Sc₂Ag₃GeSeS₃ [Cm]
functional: ML-r2SCAN
interband part of Im ε(ω) at a photon energy of 2 eV: 8.5

Al₂Zn₂Ni₂AsPPd₂ [R3m]
functional: ML-r2SCAN
absorption cross section per particle volume (C_abs/V) for a small sphere immersed in water, 700 to 1350 nm: 7.09 μm²/μm³

Sr₂LaIn₂ [Cm]
functional: ML-r2SCAN
absorption cross section per particle volume (C_abs/V) for a small sphere immersed in water, 400 to 700 nm: 26.4 μm²/μm³

CaZn₂F₆ [Pbcn]
functional: ML-r²SCAN shifted to the HSE06 gap
refractive index n (λ = 589 nm): 1.48

aluminum antimonide/Zn₀.₃₇₅Cd₀.₁₈₇₅Mg₀.₄₃₇₅Se heterojunction, pseudomorphic on InP(001)
functional: ML-HSE06+SOC
predicted Eg(AlSb): 1.10 eV

Ca₂GaSn [P2₁/m]
functional: ML-r2SCAN
single-crystal elastic constant C66: 33.8 GPa

Y₇Ga₁₆Pb [P6/mmm]
functional: ML-r2SCAN
interband part of Im ε(ω) at a photon energy of 2 eV: 26.4

MnTc₃Rh₂W₃ [P4/m]
functional: ML-r2SCAN
largest local moment: 3.34 Bohr magnetons